{"formula": "Sr8Pd3Au", "sg": "R-3m", "xc": "ML-r2SCAN+rVV10", "bulk modulus B_0 [GPa]": 21}